Surrogate-model predictions

trigonal BaMg2Bi2 (0001)/cubic strontium fluoride (111) | surrogate r²SCAN+rVV10 | work of separation W_sep: 0.58 J/m2
hexagonal cobalt (10-10)/tetragonal pentamolybdenum trisilicide (100) | surrogate r²SCAN+rVV10 | work of separation W_sep: 4.22 J/m2
hexagonal Hf5Si3 (10-10)/orthorhombic CaAg (001) | surrogate r²SCAN+rVV10 | work of separation W_sep: 2.14 J/m2
I4/mmm WSi2(101) on Fm-3m ThGe(100) | surrogate r²SCAN+rVV10 | work of separation W_sep: 2.5 J/m2
bcc lithium (110)/orthorhombic Pd3Te2 (010) | surrogate r²SCAN+rVV10 | work of separation W_sep: 2.09 J/m2
Pnma Co2Si(100) on Cmmm Ta5B6(010) | surrogate r²SCAN+rVV10 | work of separation W_sep: 6.25 J/m2
cubic ZrRu (111)/hexagonal magnesium (0001) | surrogate r²SCAN+rVV10 | work of separation W_sep: 3.07 J/m2
fcc silver (110)/trigonal praseodymium oxyselenide (01-11) | surrogate r²SCAN+rVV10 (remark: this method failed a lab check: work of separation) | work of separation W_sep: 0.84 J/m2